Q: What does ML-r2SCAN+rVV10 give for the ZnAl₂Se₄ bilayer (remark: this method failed a lab check)?
A: The work of separation is 0.323 J m-2.